Formula, Symmetry, Theory, Predicted band gap Eg [eV]
K4BaCl6, R-3c, ML-r2SCAN+rVV10, 5.74
NaAl3, R-3m, ML-r²SCAN, 0.00